Estimated by a model fitted to DFT

{"compound": "Fd-3m LiGa(100) on P63/mmc Sr(10-10)", "method": "ML-r2SCAN+rVV10", "interface separation energy [J m-2]": 1.18}
{"compound": "CsCl-type TiRe(100) grown on cubic Mg2Ge(110)", "method": "ML-r2SCAN+rVV10", "remark": "this method failed a lab check: work of separation", "interface separation energy [J m-2]": 2.74}
{"compound": "orthorhombic ZrPtGe(001) grown on cubic HfRu(111)", "method": "ML-r2SCAN+rVV10", "interface separation energy [J m-2]": 4.24}
{"compound": "Ce(111) on a Ti-ended Ti3SiC2(0001) substrate", "method": "ML-r2SCAN+rVV10", "remark": "this method has passed no lab check, and failed one on pairs that react", "work of interfacial separation per unit area [J m-2]": 2.9}
{"compound": "cubic TiC(100) grown on B1 NdS(100)", "method": "ML-r2SCAN+rVV10", "interface separation energy [J m-2]": 1.29}
{"compound": "tetragonal WSi2(001) grown on hexagonal HfB2(10-11)", "method": "ML-r2SCAN+rVV10", "interface separation energy [J m-2]": 3.44}
{"compound": "trigonal TiS2(0001) grown on hexagonal AlN(10-10)", "method": "ML-r2SCAN+rVV10", "interface separation energy [J m-2]": 0.8}
{"compound": "CsCl-type YAg(110) grown on rhombohedral RbLaO2(10-14)", "method": "ML-r2SCAN+rVV10", "remark": "this method failed a lab check: work of separation", "interface separation energy [J m-2]": 1.1}